Estimates from a network trained on simulations for known or invented materials (not calculations).

With ML-r2SCAN, we obtain for SrIn5Ga2 [Immm] an estimated band gap Eg of 0.00 eV.

With ML-r2SCAN+rVV10, we obtain for triclinic La6PuSi3AgBr11 [No. 2] a conduction-band effective mass of 4.5 m_0.